| Formula | Space group | Theory | Remark | Highest-frequency Γ mode without LO–TO splitting [1/cm] |
|---|---|---|---|---|
| Cd2Cu2Sn2Te6S | P2/m | ML-r²SCAN+rVV10 | without LO-TO splitting | 275 |
| InCo3P | Pm-3m | ML-r²SCAN | without LO-TO splitting | 413 |
| Ba6Sc2As2Pb3S18 | P21/m | ML-HSE | without LO-TO splitting | 433 |
| PbNb3YO10 | C2/c | ML-r²SCANh | without LO-TO splitting | 877 |